MnIn$_{2}$SeS$_{3}$ (P1), absolute temperature 300 K by ML-DFT (r2SCAN) -> specific-heat-weighted anharmonic phonon linewidth in percent of frequency 1.27
CaY$_{2}$O$_{4}$ (Pnma), absolute temperature 300 K by ML-DFT (r2SCAN) -> specific-heat-weighted anharmonic phonon linewidth in percent of frequency 4.37
Al$_{2}$SbP (R3), absolute temperature 300 K by ML-DFT (r2SCAN) -> specific-heat-weighted anharmonic phonon linewidth in percent of frequency 0.43
PoSb$_{2}$O$_{6}$ (C2/m), absolute temperature 300 K by ML-r²SCAN+rVV10 -> specific-heat-weighted anharmonic phonon linewidth in percent of frequency 2.34
Pb$_{6}$B$_{10}$O$_{21}$ (C2/m), absolute temperature 300 K by ML-DFT (r2SCAN) -> specific-heat-weighted anharmonic phonon linewidth in percent of frequency 4.32
H6MoN4 (P42/nmc), at 300 K by ML-DFT (r2SCAN) -> specific-heat-weighted anharmonic phonon linewidth in percent of frequency 4.37
K$_{5}$V$_{3}$O$_{10}$ (P4$_{1}$2$_{1}$2), absolute temperature 300 K by ML-r²SCAN+U -> specific-heat-weighted anharmonic phonon linewidth in percent of frequency 7.84
La$_{2}$Ti$_{3}$O$_{9}$ (Cm), absolute temperature 300 K by ML-DFT (r2SCAN) -> specific-heat-weighted anharmonic phonon linewidth in percent of frequency 5.23
Li$_{4}$Fe$_{4}$As$_{7}$PO$_{28}$ (Fdd2), absolute temperature 300 K by ML-r²SCAN+U -> specific-heat-weighted anharmonic phonon linewidth in percent of frequency 4.57
LiLa$_{2}$TaO$_{6}$ (P2$_{1}$/c), absolute temperature 300 K by ML-DFT (r2SCAN) -> specific-heat-weighted anharmonic phonon linewidth in percent of frequency 4.84
nickel indium sulfide (NiIn$_{2}$S$_{4}$) (I$\bar{4}$), absolute temperature 300 K by ML-r²SCAN+rVV10 -> specific-heat-weighted anharmonic phonon linewidth in percent of frequency 1.28
Zr3Sn20PdO48 (P4122), at 300 K by ML-DFT (r2SCAN) -> specific-heat-weighted anharmonic phonon linewidth in percent of frequency 1.06